Estimated by a model fitted to DFT

Q: What does surrogate r²SCAN+rVV10 give for TlAlF4(001) on a rhombohedral Ga2O3(01-12) substrate?
A: The work of separation W_sep is 0.5 J/m2.

Q: What does surrogate r²SCAN+rVV10 give for TmTl(110) on a Sb2Te(0001) substrate?
A: The work of separation W_sep is 1.3 J/m2.